Estimates for ideal, clean interfaces

P6₃/mmc V₂GaC(10-10) on Pm-3m YPt₃(110) was studied in ML-r2SCAN+rVV10, where its work of separation per unit area equals 3.15 J/m2.

R-3m Ti5Al2C3(0001) on Fm-3m Ca(111) was studied in ML-r2SCAN+rVV10, where its work of separation per unit area equals 2.03 J/m2.